These calculated values have been blurred a little, so none is exact

4H-SiC (P63mc), C on Si's site next to Ga on Si's site by approximate HSE06 hybrid DFT → pairing energy for neutral defects (positive means attraction) 0.2 eV
monoclinic HfO₂, O-site C next to the F interstitial by approximate HSE06 hybrid DFT (remark: C_O–F_i(+4) can rearrange into a lower defect; C_O–F_i(+3) can rearrange into a lower defect; C_O–F_i can rearrange into a lower defect) → (+3/+4) CTL above the VBM 1.5 eV